Estimates from a network trained on simulations for known or invented materials (not first-principles results)

* Ni(111) on PbO(001) (litharge structure): ML-r2SCAN+rVV10 with HSE06 band edges Ec − EF at the interface 0.72 eV
* Gd3ScO6 (space group Cmc21, No. 36), (110) face: ML-r²SCAN ionisation energy 5.24 eV
* PdAl (space group Cmmm), (001) surface: ML-r²SCAN surface formation energy 1.59 J/m^2
* In0.5Al0.125Ga0.375As/In0.875Al0.125As on InP(110): ML-HSE06 + SOC (remark: this method failed a lab check) Ec(second layer) - Ec(first layer) -0.04 eV
* Ga3AlN4 (space group Pm, No. 6), antisite Al on the Ga sublattice, in the growth that favours it most: ML-r2SCAN with HSE06 band edges (remark: further charges may be stable) defect formation energy with EF halfway between the VBM and CBM -0.12 eV
* lithium orthoborate (Li3BO3) (space group P63/m, No. 176), (10-10) face: ML-r²SCAN ionisation energy 5.00 eV
* LaMgTaO5 (space group P4/nmm, No. 129): ML-r2SCANh high-frequency dielectric constant 3.50
* ZnO(0001)/TaS2 interface: ML-r²SCAN specific interface energy γi -0.18 J/m^2